Machine-learning estimates, not calculations

- monoclinic HfO2 [P2_1/c], complex formed by a Nb atom occupying a Hf lattice site and a Li atom occupying a Hf lattice site: ML-HSE06 binding energy E_b (E_F = E_v + E_g/2, positive means attraction) 1.01 eV
- 2H-WSe2, complex formed by a N atom occupying a Se lattice site and a La atom occupying a W lattice site: ML-HSE06 binding energy E_b (La_W× + N_Se× → (La_W-N_Se)×, positive means attraction) 0.96 eV